ML estimates

compound, symmetry, system, method, remark, result
amorphous SiO2/HfO2 with an oxide layer of 50% Al and 50% Ta, -, -, ML-DFT (r2SCAN), a learned potential made the glass; this method failed a lab check; the HfO2 is largely crystalline, Vth change 0.065 V
ErPt₃–InGaP₂(001) interface, -, -, ML-r2SCAN with HSE06 band edges, this method failed a lab check; 4f levels left out, n-type SBH 0.79 eV
Ti alloyed with Cl (T = 700 K), -, -, ML-DFT (r2SCAN), -, grain boundary segregation free energy -0.37 eV
Na₂KZrOF₅, I4mm, -, ML-hybrid DFT (HSE06), -, estimated bandgap energy 6.65 eV
Sr₂Si₃, Cmcm, (011) surface plane, ML-DFT (r2SCAN), -, work function φ 3.11 eV
Tl₅Te, Pmmn, -, ML-DFT (r2SCAN), -, K_0 22.7 GPa
amorphous Hf₁₅.₉Zr₁₅.₅Si₅.₅O₄₁.₆N₂₁.₅, -, -, ML-r2SCAN+rVV10, a learned potential made the glass, elastic modulus 148 GPa
HfVO₄, Pca2₁, for T = 300 K, ML-r2SCAN+U, -, isotopically pure κ_ph 7.0 W m⁻¹ K⁻¹
GaAs(110) [F4̄3m]/ZnS(110) [F4̄3m] heterojunction, -, -, ML-r2SCAN+rVV10 with HSE06 band edges, -, valence band offset E_v(GaAs) − E_v(ZnS) 1.62 eV
Sr₅Mo₂P₇, P1̄, (1̄12) surface plane, ML-r2SCAN+rVV10, -, γ_surf 0.76 J m⁻²
CaZn6Ge2, P4/mmm, -, ML-DFT (r2SCAN), -, estimated bandgap energy 0.00 eV
"amorphous B₀.₄₅₃C₀.₅₄₇:H (47 at.% H, 1.297 g/cc)", -, -, ML-r2SCAN+rVV10, a learned potential made the glass, elastic modulus 42.2 GPa